Properties predicted by machine learning for known or invented materials (not calculations):

Task: estimate the ML-HSE06 + spin-orbit coupling result for the Si₁₋ₓGeₓ (x = 0.78125)/Si₁₋ₓGeₓ (x = 0.8125) heterojunction, pseudomorphic on Si(110) (remark: this method failed a lab check).
Answer: valence band offset of the first layer with respect to the second layer 0.0 eV

Q: What does ML-r²SCAN+rVV10 give for amorphous Mg68Zn19Ti13 oxide (remark: a learned potential made the glass)?
A: The ΔEf is -2.7 eV atom⁻¹.

Q: What does ML-DFT-r2SCAN give for YTiPt₄Ga₂ (P-6m2)?
A: The estimated bandgap is 0.0 eV.

Q: What does ML-r²SCAN+rVV10 give for the VTe₂/monolayer Sb₂Te₃ junction?
A: The work of adhesion W_adh for rigid separation is 0.3 J/m^2.